README: all listed values are machine-learned estimates of what the stated method would give and should not be cited as calculations or measurements. Some random noise has been added.

The ML-estimated r2SCAN result for the relaxed film-substrate work of separation of the Ag(111)/α-MoB-type MoB(112) interface after the addition of 3.5 Cl atoms per square nanometre (remark: not checked against measurements) is 0.59 J/m2.
The entry for the CuAu(101)/Ru-ended RuSi(111) (caesium chloride structure) stack with 6.8 atoms/nm² of P between the layers (remark: not checked against measurements) records the ML-estimated r2SCAN relaxed separation energy per unit area as about 1.2 J/m2.
What does ML-estimated HSE06 give for the capture energy (drop in energy on adding one neutral interstitial to the neutral cluster) of one Ag atom in an interstitial position added to a single Bi4V defect in germanium? about 0.8 eV.
Modelling NiAl(110) on HfSi2(101) (C49 structure) with Cl at 0.58 monolayer coverage trapped beneath the film (remark: this method has passed no lab check, and failed one on pairs that react) with ML-estimated r2SCAN+rVV10, one finds that the work of adhesion (energy per area to part the interface into relaxed surfaces, leaving the impurity where the energy is lower) is 0.9 J/m2.
Within the ML-estimated HSE06 approximation, the interstitial binding energy (relative to the existing neutral cluster and a distant neutral interstitial, positive if bound) for one O atom in an interstitial position added to a vacancy whose nearest neighbours include one N in Ge (Fd-3m) takes the value about 1.8 eV.
For a system consisting of the Ti interstitial at the boundary between Si(001) and a film of Li (bcc) (remark: an idealized interface), the ML-estimated r2SCAN segregation energy per dopant atom is -0.5 eV.
The ML-estimated r2SCAN+rVV10 prediction for the relaxed work of separation (cost per unit area of detaching the film, with the impurity on the more favourable face) of Ag(111)/MnP-type NiGe(111) with 13.5 Mg atoms per square nanometre between film and substrate (remark: this method has passed no lab check, and failed one on pairs that react) is about 2.37 J/m².
For one Na atom in an interstitial position at the boundary between Si(001) and a film of ZrMo2 (relaxed from COD 1522745) (remark: an idealized interface), we find the ML-estimated r2SCAN segregation energy per dopant atom to be -1.5 eV.
The table lists the ML-estimated r2SCAN best-site segregation energy (interface minus semiconductor interior) for the W interstitial located at the Si(001)/Sn boundary (remark: an idealized interface) as -0.5 eV.
In this work, the relaxed adhesion energy (work per area to split the interface, minimized over which surface keeps the impurity) for Au(001) on rhombohedral trifluoride-type AlF3(01-12) with 0.94 ML of C where the two meet (remark: this method failed a lab check: a work of adhesion's change between two substrates) at the ML-estimated r2SCAN+rVV10 level is 0.41 J/m².
